Machine-learning estimates, not calculations

Within surrogate HSE06, C substituting for Se directly beside Sn occupying one Zn site in zinc-blende ZnSe is found to have a Fermi-level-dependent binding energy at mid-gap of 2.31 eV.
The Y_Si-K_i pair in beta-Si3N4 was studied in ML-HSE06, where its binding energy evaluated at the conduction band's bottom equals 0.04 eV.
Within ML-estimated HSE06, O on As's site next to Ta on Ga's site in CuAu-I ordered InGaAs2 (P-4m2) (an ordered alloy) is found to have a binding energy of the pair in charge state 0 of 0.57 eV.
Within ML-estimated HSE06, the nearest-neighbour pair of F on the N sublattice and an extra F atom between lattice sites in h-BN (P63/mmc) is found to have a stabilization energy of the pair in F_N(0) + F_i(-1) → F_N–F_i(-1) of 1.72 eV.
Within estimated HSE06, interstitial N beside a F atom occupying an O site in alpha-SnO (P4/nmm) is found to have a binding energy (positive if they attract) (F_O(+1) + N_i(-1) → F_O–N_i(0)) of 0.57 eV.
The Li_Ga-Re_Ga pair in β-Ga2O3 was studied in ML-predicted HSE06, where its energy lowering upon pairing, Li_Ga(-2) + Re_Ga(+1) → Li_Ga–Re_Ga(-1) equals 1.03 eV.
Within ML-estimated HSE06, a nearest-neighbor pair of substitutional phosphorus on the oxygen sublattice and substitutional lanthanum on the zirconium sublattice in HfZrO4 (Pc) (an ordered alloy) is found to have a binding energy when E_F lies at mid-gap of 0.21 eV.
Within ML-estimated HSE06, a nearest-neighbor pair of a V_N vacancy and a Se_N substitution in wurtzite GaN is found to have a binding energy with the Fermi level at mid-gap of -0.11 eV.
The Cd_Si substitutional defect adjacent to one Na atom in an interstitial position in α-quartz SiO2 was studied in surrogate HSE06, where its neutral complex dissociation energy equals 7.3 eV.
Within ML-estimated HSE06, a H_i interstitial beside lutetium on the titanium site in anatase TiO2 is found to have a neutral binding energy of 2.79 eV.
Within ML-predicted HSE06, the Cd_Ga-Sn_In complex in crystalline InGaZnO4, with Ga and Zn ordered in rows is found to have a binding energy of the pair in charge state 0 of 0.35 eV.
Within ML-HSE06, the As_O-Ta_Si pair in sinoite (Si2N2O) is found to have a binding energy of the neutral pair of 3.27 eV.